Estimated by a model fitted to DFT

At the surrogate r²SCAN+rVV10 level, the Ca(111)/IrSi(011) interface (remark: this method has passed no lab check, and failed one on pairs that react) shows an interface separation energy of 2.7 J/m2. At the surrogate r²SCAN+rVV10 level, Hf2N2S(0001) [P-3m1] covered by B13C2(0001) [R-3m] (remark: this method failed a lab check: work of separation) shows a work of separation per unit area of 2.7 J/m2. According to surrogate r²SCAN+rVV10, Fm-3m Au(110) on Fm-3m LiI(100) (remark: this method failed a lab check: work of separation) has a work of separation per unit area of 0.6 J/m2. According to surrogate r²SCAN+rVV10, CaF2(110) [Fm-3m] covered by Ca3WO6(010) [P21/c] has a work of separation per unit area of 1.2 J/m2. At the surrogate r²SCAN+rVV10 level, the In(101)/ReB2(10−10) interface (remark: this method has passed no lab check, and failed one on pairs that react) shows an interface separation energy of 2.5 J/m2. According to surrogate r²SCAN+rVV10, SnO(001) [P4/nmm] covered by Ba3TiS5(001) [I4/mcm] has a work of separation per unit area of 0.5 J/m2. According to surrogate r²SCAN+rVV10, NbSe2(0001) [P63/mmc] covered by Co2AlSi2(11-20) [P-3m1] has a work of separation per unit area of 1.2 J/m2. At the surrogate r²SCAN+rVV10 level, Ni2B(101) [I4/mcm] covered by TaN(10-10) [P-62m] shows a work of separation per unit area of 3.8 J/m2. At the surrogate r²SCAN+rVV10 level, the W(110)/quartz-structured GeO2(0001) interface (remark: this method failed a lab check: a work of adhesion's change between two substrates) shows an interface separation energy of 0.7 J/m2. At the surrogate r²SCAN+rVV10 level, C2/c Cu6Sn5(001) on R-3m HgIn(01-12) shows a work of separation per unit area of 1.5 J/m2. At the surrogate r²SCAN+rVV10 level, ZrGeTe4(010) [Cmc21] covered by Li2S(110) [Fm-3m] shows a work of separation per unit area of 0.3 J/m2. According to surrogate r²SCAN+rVV10, Sr(111) on C-ended Ti3AlC(111) (antiperovskite structure) (remark: this method has passed no lab check, and failed one on pairs that react) has an interface separation energy of 2.2 J/m2.